crystal, symmetry, method, K0 [GPa]
tetragonal AgCu2NiO4, P-4m2, ML-r2SCAN meta-GGA, 147
RbAgPSe3, P21/c, ML-r2SCAN+rVV10, 20.2